{"formula": "orthorhombic B2AlRhO6 (110)", "sg": "P222_1, no. 17", "xc": "ML-r2SCAN meta-GGA", "E_vac − E_VBM [eV]": 6.5}
{"formula": "trigonal Li2CdO2 (10-12)", "sg": "P-3m1, no. 164", "xc": "ML-r2SCAN meta-GGA", "E_vac − E_VBM [eV]": 4.6}
{"formula": "Li7AlSb2O10", "sg": "P-1", "case": "(001) surface", "xc": "ML-r2SCAN meta-GGA", "E_vac − E_VBM [eV]": 5.8}
{"formula": "BaSrAlTaO6", "sg": "Pnna", "case": "(101) surface", "xc": "ML-r2SCAN meta-GGA", "E_vac − E_VBM [eV]": 4.8}
{"formula": "tetragonal SrGe3O8 (110)", "sg": "P4_2/m, no. 84", "xc": "ML-r2SCAN+rVV10", "E_vac − E_VBM [eV]": 5.5}
{"formula": "FeBr2", "sg": "P-3m1", "case": "(10-10) surface", "xc": "ML-r2SCAN+rVV10", "E_vac − E_VBM [eV]": 5.6}
{"formula": "Ni3Ge2O5(OH)4", "sg": "P31m", "case": "(0001) surface", "xc": "ML-r2SCAN+U+rVV10", "E_vac − E_VBM [eV]": 4.4}
{"formula": "LaInO3", "sg": "R-3c", "case": "(10-14) surface", "xc": "ML-r2SCAN meta-GGA", "E_vac − E_VBM [eV]": 6.0}
{"formula": "orthorhombic Cd2ZnSe2S (100)", "sg": "Cmc2_1, no. 36", "xc": "ML-r2SCAN+rVV10", "E_vac − E_VBM [eV]": 6.2}
{"formula": "monoclinic Y14In14Ga3SbO48 (20-1)", "sg": "Pm, no. 6", "xc": "ML-r2SCAN meta-GGA", "E_vac − E_VBM [eV]": 5.2}
{"formula": "monoclinic HfTeO4 (110)", "sg": "C2/c, no. 15", "xc": "ML-r2SCAN meta-GGA", "E_vac − E_VBM [eV]": 5.9}
{"formula": "cubic CsAl2Br6F (111)", "sg": "Pa-3, no. 205", "xc": "ML-r2SCAN meta-GGA", "E_vac − E_VBM [eV]": 7.3}
{"formula": "K2Hf2O5", "sg": "C2/m", "case": "(20-1) surface", "xc": "ML-r2SCAN meta-GGA", "E_vac − E_VBM [eV]": 4.7}
{"formula": "monoclinic GeTl2W4O11 (010)", "sg": "C2, no. 5", "xc": "ML-r2SCAN meta-GGA", "E_vac − E_VBM [eV]": 4.9}
{"formula": "tetragonal NaPN2 (110)", "sg": "I-42d, no. 122", "xc": "ML-r2SCAN+rVV10", "E_vac − E_VBM [eV]": 5.5}
{"formula": "rhombohedral Zn4MoO7 (0001)", "sg": "R3, no. 146", "xc": "ML-r2SCAN+rVV10", "E_vac − E_VBM [eV]": 7.0}